## SSb [Fm-3m], neutral sulfur vacancy defect (Vac_{S}), S-rich conditions
ML-r²SCAN+rVV10 results
formation enthalpy: 0.6 eV

## Ra3MoN4 [Pbca], nitrogen vacancy defect (Vac_{N}), at the defect's most favorable μ limit
ML-r²SCAN with HSE06 band edges results
remark: further charges may be stable
midgap formation energy: 0.0 eV

## Nb3Sn (100) [Pm-3n]/TmIn3 (111) [Pm-3m] interface
ML-r²SCAN+rVV10 results
remark: this method failed a lab check
interface separation energy: 2.5 J m-2

## Tb2Hf2TiO9 [Fd-3m]
ML-r2SCAN results
εs: 57

## scandium tungstate [Pbcn], magnesium atom occupying a scandium lattice site (Mg_{Sc})
ML-DD-RSH-CAM results
remark: further charges may be stable
acceptor ionization energy (−/0): 2.4 eV

## monolayer GaSe on PtTe
ML-r²SCAN+rVV10 with HSE06 band edges results
remark: this method failed a lab check
n-type SBH: 1.4 eV

## InP1−xSbx (x = 0.375)/InxAl1−xSb (x = 0.1875) heterojunction on a (001) GaSb substrate
ML-HSE06 + spin-orbit coupling results
remark: this method failed a lab check
valence band offset of the first layer with respect to the second layer: -0.2 eV

## CoSnGe2 [P2_1/m], (101) surface
an ML model of the study of adsorption in HSE06 (starting from r²SCAN's structures) results
E_ads(S) from HSE06: -0.7 eV

## P4/nmm BiOCl(001) on P3121 Te(10-10)
ML-r²SCAN+rVV10 with HSE06 band edges results
valence band offset of the film with respect to the substrate: -3.5 eV

## Ba2O(O2) [Cm]
ML-HSE06 results
εs: 21

## Na2SrP2S6·8H2O [C2/c], (10-1) surface, from the bulk band edges
ML-r²SCAN+rVV10 results
ionization energy: 5.7 eV

## VGaSeO6 [P-31c]
ML-r2SCAN results
εs: 50